Rough figures, taken from calculations and perturbed at random

Within approximate DFT-HSE06, P on C's site next to a vacancy of Si in 4H-SiC in P63mc (remark: P_C–v_Si(0) can rearrange into a lower defect; P_C–v_Si(-1) can rearrange into a lower defect; P_C–v_Si can rearrange into a lower defect) is found to have a (0/-) thermodynamic transition level below the conduction band edge of 1.93 eV. Ca substituting for Ga neighboring In substituting for Ga in beta-Ga2O3 was studied in approximate DFT-HSE06, where its (+/0) thermodynamic transition level below the conduction band edge equals 3.86 eV. Si on Hf's site next to Ta on Hf's site in HfO2 in Pca21 was studied in approximate DFT-HSE06, where its (+/-) thermodynamic transition level below the conduction band edge equals 1.26 eV. Within approximate DFT-HSE06, Al substituting for Si neighboring B substituting for Si in β-Si3N4 (remark: the host may rearrange around Al_Si–B_Si(+1)) is found to have a (+/0) thermodynamic transition level below the conduction band edge of 5.52 eV.